| compound | symmetry | functional | formation energy from the elements [eV/atom] |
|---|---|---|---|
| Ga2Li3Ni4 | P4/mbm | ML-DFT (r2SCAN) | -0.21 |
| Ca3HgO4 | I-42m | ML-DFT (r2SCAN) | -2.40 |
| Pd2Sb2Y | P4/nmm | ML-DFT (r2SCAN) | -0.75 |
| Al2F15RhTl6 | P21 | ML-DFT (r2SCAN) | -2.61 |
| Br2Ca3Ge | C2/m | ML-hybrid DFT (HSE06) | -1.42 |
| Ca15Mg12Pd4Zn2 | P4/mmm | ML-DFT (r2SCAN) | -0.25 |
| C4Fe9Hf3N3Sc | P3m1 | ML-DFT (r2SCAN) | -0.47 |
| Al4Ca2Sc9Si6 | I-4m2 | ML-r2SCAN+rVV10 | -0.66 |
| Rb2LaCeS4 | P2/m | ML-r2SCAN+rVV10 | -2.17 |
| Co3MnPSiTi3 | P63/mmc | ML-DFT (r2SCAN) | -0.68 |
| IrO40Sn14Ti4V | P-1 | ML-r2SCANh | -2.13 |
| Sr3Zn2In | P4/mmm | ML-DFT (r2SCAN) | -0.30 |